Task: estimate the ML-r2SCAN+rVV10 with HSE06 band edges result for the InBi(001) [P4/nmm]/Ag<sub>2</sub>BaGeS<sub>4</sub>(001) [I-42m] interface, lattice match 2 (remark: this method failed a lab check).
Answer: electron injection barrier 0.85 eV

Task: estimate the ML-r2SCAN+rVV10 with HSE06 band edges result for the BaMoO<sub>3</sub>(111) [Pm-3m]/Ga<sub>2</sub>O<sub>3</sub>(0001) [R-3c] interface (remark: this method failed a lab check).
Answer: electron injection barrier 0.34 eV

Q: What does ML-r2SCAN+rVV10 with HSE06 band edges give for the LaRh<sub>2</sub>(110) [Fd-3m]/ThS<sub>2</sub>(011) [Pnma] interface (remark: this method failed a lab check)?
A: The electron injection barrier is 0.06 eV.

Task: estimate the ML-r2SCAN+rVV10 with HSE06 band edges result for the Bi(0001) [R-3m]/Pd<sub>3</sub>P<sub>2</sub>S<sub>8</sub>(0001) [P-3m1] interface (remark: this method failed a lab check).
Answer: electron injection barrier 0.29 eV

Q: What does ML-r2SCAN+rVV10 with HSE06 band edges give for Pm-3m MgPd(110) on I4/mmm Ca4P2O(001), fit 2 (remark: this method failed a lab check)?
A: The electron injection barrier is 0.48 eV.

Q: What does ML-r2SCAN+rVV10 with HSE06 band edges give for P6222 NbSi2(10-11) on P-62m SrAs(10-10) (remark: this method failed a lab check)?
A: The electron injection barrier is -0.09 eV.

Task: estimate the ML-r2SCAN+rVV10 with HSE06 band edges result for the Ti<sub>2</sub>AlN(0001) [P6<sub>3</sub>/mmc]/PbTiO<sub>3</sub>(100) [P4mm] interface (remark: this method failed a lab check).
Answer: electron injection barrier 0.15 eV

Task: estimate the ML-r2SCAN+rVV10 with HSE06 band edges result for the ZrSi<sub>2</sub>(001) [Cmcm]/Bi<sub>2</sub>Te<sub>3</sub>(0001) [R-3m] interface (remark: this method failed a lab check).
Answer: electron injection barrier -0.73 eV